Output of a DFT surrogate (not simulated directly):

1. Sc6Ag3Au (P21/m, no. 11), neutral vacancy on the scandium sublattice, Sc-rich: ML-DFT-r2SCAN E_f 1.49 eV
2. NbSn2 (P6222, no. 180), neutral vacancy on the niobium sublattice, Nb-rich: ML-DFT-r2SCAN E_f 1.60 eV